Calculated results with some random noise added

m-HfO2, complex formed by a Li interstitial defect and La replacing Hf (Li_i–La_Hf) by approximate HSE06 (remark: some electrons of La_Hf–Li_i(-1) may be the host's own) → binding energy of the complex (La_Hf⁻¹ + Li_i⁰ ⇌ (La_Hf-Li_i)⁻¹, energy released on pairing) 0.41 eV
alpha-Al2O3, complex formed by Si replacing Al and Hf replacing Al (Si_Al–Hf_Al) by approximate HSE06 → binding energy of the complex (neutral defects, energy released on pairing) 2.86 eV